Crystal, Functional, Remark, Angle of contact [°]
Al(111) on top of C(110) (diamond structure), ML-r2SCAN+rVV10, this method failed a lab check, 0